Estimated by a model fitted to DFT

Calculations on orthorhombic Ca₂Si(001) with a trigonal PtSe₂(0001) overlayer with surrogate r2SCAN+rVV10 (remark: this method failed a lab check: work of separation) yield a work per unit area to separate the interface into two free surfaces of 1 J/m².
With surrogate r2SCAN+rVV10, we obtain for tetragonal Ni₂B(110) with a hexagonal Os(10-10) overlayer a work per unit area to separate the interface into two free surfaces of 4.9 J/m².
Calculations on monoclinic YTaO₄(001) with an orthorhombic Cs₂S(100) overlayer with surrogate r2SCAN+rVV10 yield a work per unit area to separate the interface into two free surfaces of 0.4 J/m².
Calculations on Pm-3m TaIr3(110) on F-43m GaAs(110) with surrogate r2SCAN+rVV10 (remark: this method failed a lab check: work of separation) yield a work per unit area to separate the interface into two free surfaces of 3.3 J/m².